Machine-learning estimates for possibly hypothetical materials (not calculations):

MoIn6O12 (No. 148), Mg(In) by ML-r2SCAN, against HSE06's band edges => distance of the deepest charge transition level from the closer band edge 1.34 eV
CdO (F-43m), Ag on Cd's site by ML-r2SCAN, against HSE06's band edges => distance of the deepest charge transition level from the closer band edge 0.295 eV
samarium monoaluminate (No. 62), H(i) by ML-r2SCAN, against HSE06's band edges (remark: 4f levels left out) => distance of the deepest charge transition level from the closer band edge 2.01 eV
AgLiCl2 (No. 227), H(i) by ML-r2SCAN+rVV10, against HSE06's band edges => distance of the deepest charge transition level from the closer band edge 1.83 eV
Ba5Ge2N6 (No. 15), Fe(Ge) by ML-r2SCAN, against HSE06's band edges => distance of the deepest charge transition level from the closer band edge 0.99 eV
ordered Sn0.5Ge0.5O2 (No. 65), Ag(Ge) by ML-r2SCAN, against HSE06's band edges => distance of the deepest charge transition level from the closer band edge 1.20 eV
BaMg2O3 (Immm), interstitial Co by ML-r2SCAN, against HSE06's band edges => distance of the deepest charge transition level from the closer band edge 1.94 eV
GeSeCl2 (Pnna), Ga on Ge's site by ML-r2SCAN+rVV10, against HSE06's band edges => distance of the deepest charge transition level from the closer band edge 1.27 eV
AlHg2CuTe4 (No. 82), H(i) by ML-r2SCAN+rVV10, against HSE06's band edges => distance of the deepest charge transition level from the closer band edge 0.313 eV
KTa4N7 (Pnma), B on N's site by ML-r2SCAN, against HSE06's band edges => distance of the deepest charge transition level from the closer band edge 0.71 eV
ordered In0.5Al0.5P (No. 115), Zn(In) by ML-r2SCAN, against HSE06's band edges => distance of the deepest charge transition level from the closer band edge 0.195 eV
In4Zn9Mg3Li4S20 (No. 1), Pb(S) by ML-r2SCAN+rVV10, against HSE06's band edges => distance of the deepest charge transition level from the closer band edge 1.31 eV
Y2Cs3I9 (No. 15), H(i) by ML-r2SCAN+rVV10, against HSE06's band edges => distance of the deepest charge transition level from the closer band edge 1.72 eV
NbTa3Li4O12 (No. 146), N(O) by ML-r2SCAN, against HSE06's band edges => distance of the deepest charge transition level from the closer band edge 2.22 eV
Cu3Ag3P2S8 (No. 1), W(Ag) by ML-r2SCAN, against HSE06's band edges => distance of the deepest charge transition level from the closer band edge 1.10 eV
Al2CTe (No. 122), Ni(i) by ML-r2SCAN, against HSE06's band edges => distance of the deepest charge transition level from the closer band edge 0.454 eV
rock-salt magnesium monoxide, S(i) by ML-r2SCAN, against HSE06's band edges => distance of the deepest charge transition level from the closer band edge 2.03 eV
spinel MgEr2Se4, C(i) by ML-r2SCAN+rVV10, against HSE06's band edges (remark: 4f levels left out) => distance of the deepest charge transition level from the closer band edge 0.86 eV
Al2AsP (P-4m2), interstitial B by ML-r2SCAN, against HSE06's band edges => distance of the deepest charge transition level from the closer band edge 0.81 eV
ordered Ga0.5Al0.5P (No. 115), Cl(i) by ML-r2SCAN, against HSE06's band edges => distance of the deepest charge transition level from the closer band edge 0.79 eV
ZnCd2S3 (No. 44), Cu(Zn) by ML-r2SCAN, against HSE06's band edges => distance of the deepest charge transition level from the closer band edge 1.11 eV
ordered Cd0.25Zn0.75Te (No. 31), Na(Cd) by ML-r2SCAN+rVV10, against HSE06's band edges => distance of the deepest charge transition level from the closer band edge 0.208 eV
HAlS2 (No. 122), Be(Al) by ML-r2SCAN+rVV10, against HSE06's band edges => distance of the deepest charge transition level from the closer band edge 1.09 eV
ordered Ga0.75Al0.25P (No. 121), O(i) by ML-r2SCAN, against HSE06's band edges => distance of the deepest charge transition level from the closer band edge 0.62 eV